Neural-network predictions for real and hypothetical materials (not calculations):

When amorphous SiO2/HfO2 with a mixed-oxide dipole layer (75% Sr, 25% Mg) is calculated with ML-r²SCAN (remark: a learned potential made the glass; this method failed a lab check; the HfO2 is largely crystalline), the threshold-voltage change (ΔV_TH) is -1.007 V.